Task: estimate the ML-r2SCAN+rVV10 result for BaTaSnSb (space group Cmcm).
Answer: DOS at the Fermi level 0.435 per eV per atom